Estimates for ideal, clean interfaces

- Fm-3m ZrB12(111) on R-3m Tl2O(0001): ML-r2SCAN+rVV10 (remark: this method failed a lab check: work of separation) interface separation energy 0.8 J m-2
- film of R32 Ni3S2(10-11) on P4/nmm BiOF(001): ML-r2SCAN+rVV10 (remark: this method failed a lab check: work of separation) interface separation energy 0.5 J m-2